Surrogate-model predictions

zinc-blende indium(III) phosphide, defect pair of a Zn-for-In substitution and an interstitial Ni atom (Zn_In–Ni_i); ML-HSE06 (remark: shallow levels aren't counted); (1+/0) thermodynamic transition level above the valence band edge 0.61 eV
hafnium zirconate in Pc, defect pair of a Re-for-Hf substitution and an Y-for-Zr substitution (Re_Hf–Y_Zr), ordered alloy; ML-predicted HSE06 (remark: shallow levels aren't counted); (1−/2−) thermodynamic transition level above the valence band edge 4.71 eV
rutile germanium oxide in P42/mnm, defect pair of a Te-for-O substitution and a Ti-for-Ge substitution (Te_O–Ti_Ge); surrogate HSE06 (remark: shallow levels aren't counted); (2+/1+) thermodynamic transition level above the valence band edge 1.33 eV
4H-carborundum in P63mc, defect pair of a Ga-for-Si substitution and a Lu-for-C substitution (Ga_Si–Lu_C); surrogate HSE06 (remark: shallow levels aren't counted); (1+/0) thermodynamic transition level above the valence band edge 1.35 eV
zinc-blende gallium(III) arsenide in F-43m, defect pair of an Al-for-Ga substitution and an interstitial F atom (Al_Ga–F_i); ML-predicted HSE06 (remark: shallow levels aren't counted); (1+/1−) thermodynamic transition level above the valence band edge 0.22 eV
wurtzite AlN in P63mc, Mn on Al's site next to interstitial H; estimated HSE06 (remark: shallow levels aren't counted); (2+/1+) thermodynamic transition level above the valence band edge 0.48 eV
diamond cubic Si in Fd-3m, Bi on Si's site next to interstitial Cu; ML-predicted HSE06 (remark: shallow levels aren't counted); (2+/1+) thermodynamic transition level above the valence band edge 0.62 eV
wurtzite GaN in P63mc, Cd on Ga's site next to Te on N's site; surrogate HSE06 (remark: shallow levels aren't counted); (2+/1+) thermodynamic transition level above the valence band edge 0.32 eV
B1 magnesia, defect pair of a F-for-O substitution and a Ni-for-Mg substitution (F_O–Ni_Mg); ML-estimated HSE06 (remark: shallow levels aren't counted); (2+/1+) thermodynamic transition level above the valence band edge 0.74 eV
hafnium dioxide in Pca21, defect pair of a Mg-for-Hf substitution and a Si-for-O substitution (Mg_Hf–Si_O); estimated HSE06 (remark: shallow levels aren't counted); (0/2−) thermodynamic transition level above the valence band edge 3.61 eV
monoclinic ZrO2 in P21/c, Mg on Zr's site next to Nb on Zr's site; ML-HSE06 (remark: shallow levels aren't counted); (2−/3−) thermodynamic transition level above the valence band edge 4.84 eV
rhombohedral LaAlO3 in R-3c, Mo on Al's site next to interstitial N; surrogate HSE06 (remark: shallow levels aren't counted); (1+/0) thermodynamic transition level above the valence band edge 3.3 eV
Si2N2O in Cmc21, In on Si's site next to interstitial Na; ML-predicted HSE06 (remark: shallow levels aren't counted); (0/2−) thermodynamic transition level above the valence band edge 5.79 eV
cubic yttrium(III) oxide in Ia-3, defect pair of an As-for-O substitution and a Cl-for-O substitution (As_O–Cl_O); ML-estimated HSE06 (remark: shallow levels aren't counted); (0/1−) thermodynamic transition level above the valence band edge 5.22 eV
BN in F-43m, C on B's site next to Li on B's site; ML-HSE06 (remark: shallow levels aren't counted); (1+/0) thermodynamic transition level above the valence band edge 0.33 eV
fluorite calcium difluoride, defect pair of a C-for-F substitution and a P-for-F substitution (C_F–P_F); ML-estimated HSE06 (remark: shallow levels aren't counted); (2−/3−) thermodynamic transition level above the valence band edge 7.37 eV
zincite (zinc(II) oxide), defect pair of an Al-for-Zn substitution and interstitial Zn (Al_Zn–Zn_i); ML-estimated HSE06 (remark: shallow levels aren't counted); (3+/1+) thermodynamic transition level above the valence band edge 2.34 eV
α-germanium, defect pair of an interstitial C atom and an interstitial F atom (C_i–F_i); surrogate HSE06 (remark: shallow levels aren't counted); (0/1−) thermodynamic transition level above the valence band edge 0.47 eV
wurtzite beryllia, defect pair of a P-for-Be substitution and an interstitial H atom (P_Be–H_i); ML-predicted HSE06 (remark: shallow levels aren't counted); (2−/4−) thermodynamic transition level above the valence band edge 8.77 eV
α-aluminium oxide, defect pair of a Nb-for-Al substitution and an interstitial Co atom (Nb_Al–Co_i); ML-HSE06 (remark: shallow levels aren't counted); (5+/4+) thermodynamic transition level above the valence band edge 0.37 eV
alpha-quartz silicon dioxide in P3221, defect pair of an interstitial F atom and an interstitial Li atom (F_i–Li_i); surrogate HSE06 (remark: shallow levels aren't counted); (1+/0) thermodynamic transition level above the valence band edge 0.77 eV
bixbyite In2O3 in Ia-3, As on In's site next to Fe on In's site; estimated HSE06 (remark: shallow levels aren't counted); (3+/2+) thermodynamic transition level above the valence band edge 0.08 eV
indium gallium zinc oxide in P2/m, defect pair of a Li-for-Zn substitution and a W-for-Ga substitution (Li_Zn–W_Ga), ordered alloy; ML-HSE06 (remark: shallow levels aren't counted); (2+/1+) thermodynamic transition level above the valence band edge 2.38 eV
C-type scandium(III) oxide, defect pair of a Mg-for-Sc substitution and a Zn-for-Sc substitution (Mg_Sc–Zn_Sc); surrogate HSE06 (remark: shallow levels aren't counted); (1+/0) thermodynamic transition level above the valence band edge 0.73 eV
β-gallia in C2/m, defect pair of a Be-for-Ga substitution and a Mo-for-Ga substitution (Be_Ga–Mo_Ga); ML-predicted HSE06 (remark: shallow levels aren't counted); (0/1−) thermodynamic transition level above the valence band edge 3.6 eV